Machine-learning estimates, not calculations

Task: estimate the ML-predicted r2SCAN+rVV10 result for a film of LaCu₂(0001) on HfSi(210).
Answer: interfacial work of separation 2.63 J m-2

Task: estimate the ML-predicted r2SCAN+rVV10 result for P63/mmc Sr(10-10) on P63/mmc Ru2B3(10-12).
Answer: interfacial work of separation 2.66 J m-2

Task: estimate the ML-predicted r2SCAN+rVV10 result for a film of MgB₂(101̄1) on ZrNi₃(101̄0).
Answer: interfacial work of separation 3.84 J m-2

Q: What does ML-predicted r2SCAN+rVV10 give for a film of Y₄C₅(100) on Pd(111)?
A: The interfacial work of separation is 2.76 J m-2.

Task: estimate the ML-predicted r2SCAN+rVV10 result for P63/mmc Nb2GaC(0001) on R-3m Pt2Te3(0001).
Answer: interfacial work of separation 2.42 J m-2

Task: estimate the ML-predicted r2SCAN+rVV10 result for a film of HfSi(001) on Sr₂Ru₃O₁₀(100).
Answer: interfacial work of separation 3.6 J m-2

Task: estimate the ML-predicted r2SCAN+rVV10 result for a film of Sr₂Si(001) on TiNb₃O₆(101̄1).
Answer: interfacial work of separation 1.32 J m-2

Task: estimate the ML-predicted r2SCAN+rVV10 result for a film of Co₂Si(001) on Mo(100).
Answer: interfacial work of separation 4.79 J m-2

Task: estimate the ML-predicted r2SCAN+rVV10 result for a film of TlBr(110) on SrHfO₃(010).
Answer: interfacial work of separation 0.79 J m-2

Task: estimate the ML-predicted r2SCAN+rVV10 result for Pm-3m PaIr3(100) on I-42d CdSnP2(100) (remark: this method failed a lab check: work of separation).
Answer: interfacial work of separation 3.44 J m-2

Task: estimate the ML-predicted r2SCAN+rVV10 result for Cmcm ScGe(010) on R-3m Bi2Se3(0001) (remark: this method failed a lab check: work of separation).
Answer: interfacial work of separation 0.98 J m-2

Task: estimate the ML-predicted r2SCAN+rVV10 result for a film of CoPt(001) on ThIr₅(0001).
Answer: interfacial work of separation 5.37 J m-2

Q: What does ML-predicted r2SCAN+rVV10 give for a film of LuIr₂(110) on CeO₂(110) (remark: this method failed a lab check: work of separation)?
A: The interfacial work of separation is 2.31 J m-2.

Q: What does ML-predicted r2SCAN+rVV10 give for I41/amd WB(112) on Im-3m Na(100)?
A: The interfacial work of separation is 1.36 J m-2.

Q: What does ML-predicted r2SCAN+rVV10 give for a film of YGe₃(010) on CoGe₂(111)?
A: The interfacial work of separation is 2.49 J m-2.

Q: What does ML-predicted r2SCAN+rVV10 give for a film of HfGe₂(010) on NbPd₃(101)?
A: The interfacial work of separation is 3.56 J m-2.